AuGa2 on Si(001), with segregated Mg / ML-r2SCAN with HSE06 band edges (remark: this method failed a lab check) / n-type SBH 0.57 eV